{"compound": "rhombohedral Sc5Zr4SeCo5Ni5As10", "space_group": "R3m", "method": "ML-r2SCAN", "estimated energy band gap [eV]": 0.1}
{"compound": "Ru3Al2Ge", "space_group": "P-3m1", "method": "ML-r2SCAN", "estimated energy band gap [eV]": 0.0}
{"compound": "hexagonal LaCu2Al", "space_group": "P6_3/mmc", "method": "ML-r2SCAN", "estimated energy band gap [eV]": 0.0}
{"compound": "monoclinic SrZnMnF6", "space_group": "Pm", "method": "ML-r²SCAN+U", "estimated energy band gap [eV]": 3.6}